| Formula | Space group | Theory | Highest zone-centre LO frequency [cm⁻¹] |
|---|---|---|---|
| Cu₄CoGe₂S₇ | C2 | ML-r2SCAN | 393 |
| InZr₃N₅ | P6₃mc | ML-r2SCAN | 765 |